Estimated by a model fitted to DFT

compound & method & remark & work of separation [J/m^2] \\
\hline
I4/mcm Ta2Si(112) on Pm-3m ScPt3(111) & ML-estimated r2SCAN+rVV10 & - & 4.37 \\
Im$\bar{3}$m Nb(110)/P$\bar{3}$m1 TiS$_{2}$(0001) interface & ML-estimated r2SCAN+rVV10 & this method failed a lab check: work of separation & 3.14 \\
P6$_{3}$mc AlN(0001)A/R$\bar{3}$m AgScO$_{2}$(0001) interface & ML-estimated r2SCAN+rVV10 & - & 2.4 \\
Fm$\bar{3}$m NbN(100)/Pm$\bar{3}$m CoAl(110) interface & ML-estimated r2SCAN+rVV10 & - & 2.61 \\
Pnma BaBr2(001) on Cmc21 Zn2PN3(100) & ML-estimated r2SCAN+rVV10 & - & 0.54 \\
P6/mmm VB$_{2}$(10$\bar{1}$1)/P6$_{3}$/mmc ScTe(10$\bar{1}$1) interface & ML-estimated r2SCAN+rVV10 & - & 2.48 \\
Pm$\bar{3}$m NdZn(110)/P4$_{2}$/mnm IrO$_{2}$(100) interface & ML-estimated r2SCAN+rVV10 & - & 4.41 \\
Pm$\bar{3}$m YbIn(100)/Cmcm V$_{2}$B$_{3}$(010) interface & ML-estimated r2SCAN+rVV10 & - & 3.15 \\